Machine-learning estimates, not calculations

With ML-estimated HSE06, we obtain for a Re_Hf substitution next to tungsten on the hafnium site in HfO2 in Pca21 (remark: shallow levels aren't counted) a ε(+2/+1) − E_V of 3.31 eV.